Within ML-DFT (r2SCAN), amorphous SiO2/HfO2 with an oxide layer of 75% Nb and 25% Te (remark: a learned potential made the glass; this method failed a lab check; the HfO2 is largely crystalline) is found to have a ΔVt of -0.476 V.

amorphous SiO2/HfO2 with a mixed-oxide dipole layer (50% Lu, 50% Nb, 3.6×10¹⁴ cations/cm²) was studied in ML-DFT (r2SCAN) (remark: a learned potential made the glass; this method failed a lab check; the HfO2 is largely crystalline), where its ΔVt equals -0.066 V.

SiO2/HfO2 (amorphous, oxide dipole layer with Rb/Ge = 75/25) was studied in ML-DFT (r2SCAN) (remark: a learned potential made the glass; this method failed a lab check; the HfO2 is largely crystalline), where its ΔVt equals -1.631 V.

SiO2/HfO2 (amorphous, oxide dipole layer with Yb/Nd = 75/25) was studied in ML-DFT (r2SCAN) (remark: a learned potential made the glass; this method failed a lab check; the HfO2 is largely crystalline), where its ΔVt equals -0.349 V.

Within ML-DFT (r2SCAN), SiO2/HfO2 (amorphous, oxide dipole layer with Tb/Y = 75/25) (remark: a learned potential made the glass; this method failed a lab check; the HfO2 is largely crystalline) is found to have a ΔVt of -0.409 V.

SiO2/HfO2 (amorphous, oxide dipole layer with Bi/Ca = 50/50) was studied in ML-DFT (r2SCAN) (remark: a learned potential made the glass; this method failed a lab check; the HfO2 is largely crystalline), where its ΔVt equals -0.878 V.

amorphous SiO2/HfO2 with an oxide layer of 75% Nb and 25% C was studied in ML-DFT (r2SCAN) (remark: a learned potential made the glass; this method failed a lab check; the HfO2 is largely crystalline), where its ΔVt equals -0.290 V.

amorphous SiO2/HfO2 with an oxide layer of 75% Be and 25% Y was studied in ML-DFT (r2SCAN) (remark: a learned potential made the glass; this method failed a lab check; the HfO2 is largely crystalline), where its ΔVt equals -0.070 V.

amorphous SiO2/HfO2 with an oxide layer of 75% Ra and 25% Sr was studied in ML-DFT (r2SCAN) (remark: a learned potential made the glass; this method failed a lab check; the HfO2 is largely crystalline), where its ΔVt equals -1.187 V.

Within ML-DFT (r2SCAN), amorphous SiO2/HfO2 with an oxide layer of 50% Zn and 50% La (remark: a learned potential made the glass; this method failed a lab check; the HfO2 is largely crystalline) is found to have a ΔVt of -0.515 V.

Within ML-DFT (r2SCAN), amorphous SiO2/HfO2 with an oxide layer of 75% Pa and 25% Y (remark: a learned potential made the glass; this method failed a lab check; the HfO2 is largely crystalline) is found to have a ΔVt of -0.178 V.

SiO2/HfO2 (amorphous, oxide dipole layer with Gd/Tm = 50/50) was studied in ML-DFT (r2SCAN) (remark: a learned potential made the glass; this method failed a lab check; the HfO2 is largely crystalline), where its ΔVt equals -0.345 V.

Within ML-DFT (r2SCAN), SiO2/HfO2 (amorphous, oxide dipole layer with Ag/Nd = 75/25) (remark: a learned potential made the glass; this method failed a lab check; the HfO2 is largely crystalline) is found to have a ΔVt of -0.888 V.

SiO2/HfO2 (amorphous, oxide dipole layer with Sc/Lu = 75/25) was studied in ML-DFT (r2SCAN) (remark: a learned potential made the glass; this method failed a lab check; the HfO2 is largely crystalline), where its ΔVt equals -0.145 V.

SiO2/HfO2 (amorphous, oxide dipole layer with Ga/Sc = 75/25) was studied in ML-DFT (r2SCAN) (remark: a learned potential made the glass; this method failed a lab check; the HfO2 is largely crystalline), where its ΔVt equals 0.048 V.

Within ML-DFT (r2SCAN), SiO2/HfO2 (amorphous, oxide dipole layer with Rb/In = 75/25) (remark: a learned potential made the glass; this method failed a lab check; the HfO2 is largely crystalline) is found to have a ΔVt of -1.706 V.

Within ML-DFT (r2SCAN), SiO2/HfO2 (amorphous, oxide dipole layer with Tb/Ga = 75/25) (remark: a learned potential made the glass; this method failed a lab check; the HfO2 is largely crystalline) is found to have a ΔVt of -0.321 V.

SiO2/HfO2 (amorphous, oxide dipole layer with Yb/Bi = 75/25) was studied in ML-DFT (r2SCAN) (remark: a learned potential made the glass; this method failed a lab check; the HfO2 is largely crystalline), where its ΔVt equals -0.430 V.

Within ML-DFT (r2SCAN), SiO2/HfO2 (amorphous, oxide dipole layer with Bi/Yb = 50/50) (remark: a learned potential made the glass; this method failed a lab check; the HfO2 is largely crystalline) is found to have a ΔVt of -0.540 V.

amorphous SiO2/HfO2 with an oxide layer of Be, at 10.9×10¹⁴ cations/cm² was studied in ML-DFT (r2SCAN) (remark: a learned potential made the glass; this method failed a lab check; the HfO2 is largely crystalline), where its ΔVt equals 0.054 V.

amorphous SiO2/HfO2 with a mixed-oxide dipole layer (50% Dy, 50% Sn, 3.6×10¹⁴ cations/cm²) was studied in ML-DFT (r2SCAN) (remark: a learned potential made the glass; this method failed a lab check; the HfO2 is largely crystalline), where its ΔVt equals -0.201 V.

Within ML-DFT (r2SCAN), amorphous SiO2/HfO2 with an oxide layer of 75% Tb and 25% Rb (remark: a learned potential made the glass; this method failed a lab check; the HfO2 is largely crystalline) is found to have a ΔVt of -0.819 V.

SiO2/HfO2 (amorphous, oxide dipole layer with Be/Ra = 75/25) was studied in ML-DFT (r2SCAN) (remark: a learned potential made the glass; this method failed a lab check; the HfO2 is largely crystalline), where its ΔVt equals -0.353 V.